Values estimated by a neural network (not calculations).

When CaScHf3Ba5 (space group P6_3mc, #186) is calculated with ML-r2SCAN, the shear modulus G is 9.6 GPa.
When a nitrogen-on-gallium antisite in ordered Sc0.5Ga0.5N (space group Pmc2_1, #26) is calculated with ML-r2SCAN with HSE06 band edges (remark: further charges may be stable), the (1-/0) thermodynamic transition level above the valence band edge is 2.30 eV.
We ran ML-r2SCAN with hybrid band edges on the 1L MoS2–a-Y2Zn2O5 interface (remark: a learned potential made the glass; this method failed a lab check) and found that its electron barrier height is 2.18 eV.
We ran ML-r2SCAN+rVV10 on amorphous hafnium aluminum silicon zirconium oxide (Hf0.47Al0.23Si0.21Zr0.09O1.885) (remark: a learned potential made the glass) and found that its mass density is 6.34 g/cm^3.
When P4O6 (space group P21/m) is calculated with ML-r2SCAN, the average lattice thermal conductivity κL at 300 K without isotope scattering (Boltzmann transport equation, r2SCAN) is 2.57 W m⁻¹ K⁻¹.
When the junction between CaZrO3 and LaInO3, coherently strained to (001)-oriented LaScO3 is calculated with an ML model of a dielectric-dependent hybrid+SOC (remark: this method failed a lab check), the conduction-band offset (LaInO3 minus CaZrO3) is -0.54 eV.
When the 1L Bi2Se3/Sb(0001) interface is calculated with ML-r2SCAN+rVV10 with HSE06 band edges (remark: this method failed a lab check), the n-type SBH is -0.72 eV.
We ran ML-r2SCAN+rVV10 on CuZn(110) on NiSi(210) (MnP structure) (remark: this method failed a lab check) and found that its interfacial work of separation is 2.77 J m⁻².